# Output of a DFT surrogate (not first-principles results)

GeWO4 [I41/a, #88] | ML-r2SCAN | electronic contribution to the dielectric constant from r2SCAN: 6.19
In0.1875Al0.1875Ga0.625As/In0.875Ga0.125As on GaAs(110) | ML-HSE06+SOC (remark: this method failed a lab check) | valence band step from In0.875Ga0.125As to In0.1875Al0.1875Ga0.625As: -0.38 eV
SrTi4O8 [P-1], Sr and Ti on each other's sites, charge: 0 | ML-r2SCAN+U | energy required to interchange two atoms on nearby lattice sites: 2.88 eV
Zr3Cu4Si2 deposited on Ge(111) | ML-r2SCAN with HSE06 band edges (remark: this method failed a lab check) | φ_Bn: 0.46 eV
interface of InAs with In0.75Ga0.25As0.1875P0.8125 on ZnTe(001) | ML-HSE06+SOC (remark: this method failed a lab check) | conduction band step from InAs to In0.75Ga0.25As0.1875P0.8125: 0.41 eV
KSc(CO3)2 [I-42d] | ML-r2SCAN | electron effective mass m*: 2.16 mₑ
film of Ga(010) on BaF2(110) | ML-r2SCAN+rVV10 with HSE06 band edges | φ_Bn: 3.64 eV
SrSi4Ga2(130) [Cmmm, #65] | ML-r2SCAN | work function: 3.92 eV
interface of PbTi0.25Sn0.75O3 with BiLu0.5Sc0.5O3 on SrHf0.25Ti0.75O3(001) | an ML model of a dielectric-dependent hybrid+SOC (remark: this method failed a lab check) | valence band step from BiSc0.5Lu0.5O3 to PbSn0.75Ti0.25O3: -0.31 eV
huntite (CaMg3(CO3)4), vanadium-on-Mg substitution | ML-HSE06 (remark: further charges may be stable) | trap level E_t − E_v (+/0): 3.48 eV
VPd3 deposited on SiGe(110) | ML-r2SCAN with HSE06 band edges (remark: this method failed a lab check) | φ_Bn: 0.77 eV
K2NaZrOF5 [I4mm, #107] | ML-r2SCAN | ΔE_f: -3.39 eV/atom
AuGeSb2 [I-42d, #122] | ML-r2SCAN | predicted band gap E_g: 0.00 eV
Ra2AcNbO6 [C2/m, #12] | ML-HSE06 | ΔE_f: -3.01 eV/atom
Ge5Si3 [P-43m, #215], V(Si) defect | ML-HSE06 (remark: further charges may be stable) | trap level E_t − E_v (0/-): 0.44 eV
barium metaniobate(210) [P4/mmm, #123], from the bulk band edges | ML-HSE06 | IP: 6.93 eV